Estimates for ideal, clean interfaces

{"compound": "Na(110) coating on scheelite-type CaMoO4(001)", "method": "estimated r2SCAN+rVV10", "remark": "this method failed a lab check: a work of adhesion's change between two substrates", "work of separation [J/m^2]": 0.6}
{"compound": "Ru(0001) coating on orthorhombic perovskite-type NaTaO3(120)", "method": "estimated r2SCAN+rVV10", "remark": "this method failed a lab check: a work of adhesion's change between two substrates", "work of separation [J/m^2]": 1.16}
{"compound": "P42/mnm IrO2(100) on a P42/mnm TiO2(110) substrate", "method": "estimated r2SCAN+rVV10", "remark": "this method failed a lab check: work of separation", "work of separation [J/m^2]": 0.67}
{"compound": "Pm-3m HoRh(110) on a P4/mbm Mo3B2(100) substrate", "method": "estimated r2SCAN+rVV10", "work of separation [J/m^2]": 3.66}